Within ML-r2SCAN with HSE06 band edges, Sc vacancy in SrCaSc2O5 (space group P212121) (remark: further charges may be stable) is found to have a transition level above valence band (0/-1) of 1.11 eV.

Within ML-r2SCAN+U and HSE06, C₅H₄NO₃PSn (space group P1̄) is found to have a static dielectric constant of 5.54.

Within ML-r2SCAN meta-GGA, Y2CoCuB2Mo (space group C2/m) is found to have a plasma frequency of 2.50 eV.

Ca₃Bi₂Sb (space group P3̄m1) was studied in ML-r2SCAN+rVV10, where its formation energy equals -0.94 eV/atom.